Estimates, from a fitted model

Table. ML-estimated mean atomic volume [Å³].
W3SO8 (space group #2), 14.37
Tl2ZnTe4, 32.6
Au36Al5Ni8, 15.59
CrCd(SeCN)4, 21.7
SmPtMn, 20.1
Mg2Co(OH)6, 7.80
LiGdMnAs4O13, 13.02
ReH8Cl6N2, 14.31